# Learned estimates of DFT results for possibly hypothetical materials (not simulated directly)

When bilayer NdBr2 is calculated with ML-r2SCAN+rVV10 (remark: this method failed a lab check), the interfacial work of separation is 0.206 J m⁻².
We ran ML-r2SCAN on amorphous Si16.9Y9.9Mg9.5Ti4.9O40.6N18.2 (remark: a learned potential made the glass) and found that its energy of formation is -2.57 eV per atom.
We ran ML-r2SCAN on Nb5Sn3Ge (P6_3/mcm, no. 193) and found that its E_form is -0.29 eV per atom.
When amorphous Si17.8La17Ta2.3Ti1.5O44.2N17.2 is calculated with an ML model of a learned potential, the mass density is 4.97 g/cc.
When HfZrFe12Ge12 (P6/mmm) is calculated with ML-r2SCAN, the ħω_p is 1.50 eV.
We ran ML-r2SCAN+U on TlV4O8 (Cm) and found that its bulk modulus is 127 GPa.
When Rh(111) on CuAlO2(01−12) (delafossite structure) is calculated with ML-r2SCAN+rVV10 with HSE06 band edges, the Ec − EF at the interface is 1.99 eV.
When Ga3Re(BiO2)4(BiO3)16 (P2_1, no. 4) is calculated with ML-r2SCAN+rVV10, the E_form is -1.10 eV per atom.